Estimates, from a fitted model

# ML-estimated formation energy [eV/atom]; ML-estimated volume per atom [Å³]; ML-estimated Debye temperature [K]; ML-estimated polycrystalline Young's modulus [GPa]; ML-estimated thermal conductivity [W/(m K)]
SiTa3: -0.35, 16.65, 283, 275, 13
Y4Ag23Zr6: -0.18, 19.19, 233, 98, 30
RhSeBr: -0.54, 22.3, 190, 50, 4.7
SnRu: -0.19, 18.12, 301, 177, 15
Gd3NbCuWO11: -2.99, 12.63, 386, 166, 1.9
InAsPO2F7: -2.46, 14.80, 216, 26.5, 1.1
WBi2: 0.29, 24.5, 163, 77, 4.0
tetragonal RbCuSe (P4/nmm, tetragonal): -0.80, 26.0, 214, 47.2, 1.7
BaAl12O19: -3.48, 9.71, 760, 264, 6.9
CuHgO2: -0.61, 13.20, 207, 63, 4.4
Pnma OsCl3: -0.57, 22.9, 164, 30.5, 2.5
Mn2Ni: -0.13, 12.71, 411, 170, 25
Cs4Ti2Zn2MgO9: -2.51, 17.64, 297, 73, 1.3
Tl3Fe2SbAs4S12: -0.35, 23.8, 189, 31.4, 0.8
Gd3Au4: -0.84, 22.5, 170, 74, 10
Li3Dy3Ni2PdF18: -3.28, 12.18, 378, 88, 2.1